Sc6Ca2SrO12(410) (Pnma, orthorhombic) by ML-r²SCAN+rVV10 -> surface energy 1.6 J m-2
K7Cu7O16(110) (C2/m, monoclinic) by ML-r²SCAN+U -> surface energy 0.2 J m-2
K2P3 (Fddd), (133) surface by ML-DFT (r2SCAN) -> surface energy 0.2 J m-2
PdHgF6(0001) (R-3, rhombohedral) by ML-DFT (r2SCAN) -> surface energy 0.4 J m-2